Properties predicted by machine learning for possibly hypothetical materials (not calculations)

cubic Cd2Ta2O7 (space group No. 227) by ML-r2SCAN -> F_vib including zero-point energy at 298 K 20 meV/atom
Ba8Mg3Ni18As6N12 (space group C2/m) by ML-r2SCAN -> F_vib including zero-point energy at 298 K 1 meV/atom
monoclinic CuFeV4O12 (space group No. 5) by ML-r2SCAN+U -> F_vib including zero-point energy at 298 K 42 meV/atom
monoclinic Rb2PdV2O7 (space group No. 15) by ML-r2SCAN -> F_vib including zero-point energy at 298 K 23 meV/atom
orthorhombic Ca2Y3Sb3O14 (space group No. 29) by ML-r2SCAN -> F_vib including zero-point energy at 298 K 40 meV/atom
monoclinic Ca2ZnAsN (space group No. 11) by ML-r2SCAN+rVV10 -> F_vib including zero-point energy at 298 K -2 meV/atom
hexagonal AgBiTeSe (space group No. 186) by ML-r2SCAN+rVV10 -> F_vib including zero-point energy at 298 K -76 meV/atom
trigonal Ba3In2Ga4 (space group No. 156) by ML-r2SCAN -> F_vib including zero-point energy at 298 K -63 meV/atom
tetragonal Ti3Si2 (space group No. 127) by ML-r2SCAN -> F_vib including zero-point energy at 298 K 25 meV/atom
orthorhombic NaLuO2 (space group No. 62) by ML-r2SCAN -> F_vib including zero-point energy at 298 K 19 meV/atom
tetragonal La10In4C3 (space group No. 139) by ML-r2SCAN+rVV10 -> F_vib including zero-point energy at 298 K -53 meV/atom
monoclinic Eu(SnH3ON)2(HSnO2)3 (space group No. 5) by ML-r2SCAN -> F_vib including zero-point energy at 298 K 116 meV/atom